Properties predicted by machine learning for possibly hypothetical materials:

We ran ML-HSE06 on melt-quenched amorphous La₀.₅Al₀.₃₅Si₀.₁₅O₁.₅₇₅ (remark: a learned potential made the glass) and found that its estimated E_gap (incl. tail states) is 5.3 eV.